Estimates, from a fitted model

# ML-estimated energy gap [electronvolts]; ML-estimated Debye temperature Θ_D [K]
BaBr₆ = 2.38 121
Cd4InAgSe6 = 1.43 179
CsK₁.₈₈Li₀.₁₂Sb = 1.05 142
TaCu₃S₂.₈O₁.₂ = 2.57 258
Be₃LaAs₃ = 0.31 397
HfRb₂Br₃Cl₃ = 4.17 145
Mg₀.₄Zn₀.₆O = 4.17 491
CuGa₀.₁In₀.₉Te₂ = 1.02 197
In₇Sb₃As₄ = 0.13 223
Si₀.₇₅Ge₂.₂₅N₄ = 3.79 687
K₃SmAs₂O₈ = 5.18 341
Li₂Pb₀.₁₂In₁.₈₈GeSe₆ = 2.26 206
MnNb2Pb3O9 = 2.36 326
AgInZn₂Sb₂Se₇ = 1.29 192
Bi₃Sr₃Te₂Br₃O₁₀ = 3.03 221
Ga0.96Al0.04Sb = 0.77 272